Q: What does ML-HSE give for YZrAsO6 [P321]?
A: The estimated band gap E_g is 5.20 eV.

Q: What does ML-r2SCAN+D4 give for Vac_{S}× in PtSiS₄ [P2/m] (S-rich)?
A: The energy of formation is 1.80 eV.

Task: estimate the ML model of a dielectric-dependent hybrid + SOC result for the CaHfO₃/LaInO₃ heterojunction, pseudomorphic on BaSnO₃(001) (remark: this method failed a lab check).
Answer: conduction-band edge of LaInO₃ above that of CaHfO₃ -1.13 eV

Q: What does ML-HSE give for a CaSiCrO₆(0001) slab [P312] (from the bulk band edges)?
A: The VBM depth below vacuum is 5.81 eV.